Machine-learning estimates, not calculations

1. P63/m Nb3Se4(10-10) on Pm-3m KZnF3(110): estimated r2SCAN+rVV10 (remark: this method failed a lab check: work of separation) work of separation 0.95 J m⁻²
2. cubic ScPt3(111)/rhombohedral CaPdF6(11-20) interface: estimated r2SCAN+rVV10 (remark: this method failed a lab check: work of separation) work of separation 2.63 J m⁻²
3. I4/mmm WSi2(110) on Im-3m Nb(111): estimated r2SCAN+rVV10 work of separation 4.32 J m⁻²
4. monoclinic V2O5(001)/cubic SrS(100) interface: estimated r2SCAN+rVV10 work of separation 0.51 J m⁻²
5. R-3m LiPb(01-12) on P63/mmc MoTe2(0001): estimated r2SCAN+rVV10 (remark: this method failed a lab check: work of separation) work of separation 0.44 J m⁻²
6. R-3m LaCuO2(01-12) on Fm-3m ZrO2(111): estimated r2SCAN+rVV10 work of separation 0.94 J m⁻²
7. cubic Co2MnSi(111)/bcc Ta(110) interface: estimated r2SCAN+rVV10 work of separation 4.86 J m⁻²
8. Cmce KO(111) on F-43m GaAs(111)B: estimated r2SCAN+rVV10 work of separation 0.86 J m⁻²